Calculated results with some random noise added

When Nb on the Hf site beside substitutional Lu on the Hf sublattice in monoclinic HfO2 [P21/c] is calculated with approximate HSE06, the -1/-2 charge-state transition energy above the VBM is 4.68 eV.